an ML model of a dielectric-dependent hybrid with spin–orbit coupling gives the β-Al1.25In0.5Ga0.25O3/β-Al1.5In0.25Ga0.25O3 interface (substrate: β-Al0.25Ga1.75O3(010)) (remark: this method failed a lab check) a hole barrier from the first layer into the second of 0.06 eV.

ML-r2SCAN predicts that a pair of Pd_Cr and Cr_Pd antisite defects in Cr-Ni-Pd compound Cr2NiPd2 (space group I4/mmm) (charge: 0) has an energy to exchange two nearby atoms of 0.37 eV.

ML-r2SCAN+rVV10 gives Si–Nb–O–N glass (20.2 at.% Si, 15.3 at.% Nb, 36.1 at.% O and 28.4 at.% N) (remark: a learned potential made the glass) a formation energy of -2.03 eV/atom.

ML-r2SCAN+rVV10 predicts that Sr-terminated SrHfO3(010) covered by Pb(001) (remark: this method failed a lab check) has a work of separation of 0.49 J/m².

ML-r2SCAN gives the Ba-Pd-Al compound Ba3Pd2Al9 (space group Immm) a predicted band gap of 0.00 eV.

ML-r2SCAN, quasi-harmonic to first order predicts that the Y-Ir compound YIr (space group Im-3) has a mean linear thermal expansion at 300 K by r2SCAN of 8.1 10⁻⁶/K.

ML-r2SCAN+rVV10 gives AgAlTeMn (space group Pc) (at 300 K) an isotopically pure lattice thermal conductivity of 0.89 W/(m K).

ML-HSE06 predicts that Zn2CoSbO6 (space group P1) has a predicted band gap of 2.93 eV.

ML-GW (G0W0@r2SCAN) gives Mo6O2F4 (space group P21/c) a predicted band gap of 0.59 eV.

an ML model of a dielectric-dependent hybrid with spin–orbit coupling gives the YScO3/Ca0.5Pb0.5SnO3 interface (substrate: GdScO3(001)) (remark: this method failed a lab check) an electron barrier from the first layer into the second of -2.61 eV.

ML-HSEsol predicts that LiCa4PmB3N7 (space group Im-3m) (remark: without LO-TO splitting) has a highest zone-center phonon of 1725 cm-1.

ML-r2SCAN gives a film of ReRh on a-ZrO2 (remark: a learned potential made the glass) a unrelaxed work of separation of 2.04 J/m².

ML-r2SCAN predicts that the (031) surface of Mg3CrN4 (space group Pmn21) has an ionization potential of 4.41 eV.

ML-r2SCAN+rVV10 gives the (11-2) surface of gold phosphide AuP10 (space group P-1) an ionization potential of 5.35 eV.

ML-r2SCAN predicts that Cu14RhSi (space group P4/mmm) has a predicted band gap of 0.00 eV.

ML-r2SCAN gives the (001) surface of CaScGe2 (space group P4/mmm) a work function of 2.17 eV.